{"formula": "Sn12.2In9.8Ga8.6Zn8.6O60.7 glass", "xc": "ML-r²SCAN+rVV10", "remark": "a learned potential made the glass", "formation energy [eV/atom]": -1.8}
{"formula": "amorphous Ge71Zr29 oxide", "xc": "ML-r²SCAN+rVV10", "remark": "a learned potential made the glass", "formation energy [eV/atom]": -2.3}
{"formula": "Nb13.5Ti11.6B7.1O67.7 glass", "xc": "ML-r²SCAN+rVV10", "remark": "a learned potential made the glass", "formation energy [eV/atom]": -2.9}
{"formula": "TiTeSe glass (atomic ratio Ti:Te:Se = 37:52:11)", "xc": "ML-r²SCAN+rVV10", "remark": "a learned potential made the glass", "formation energy [eV/atom]": -0.6}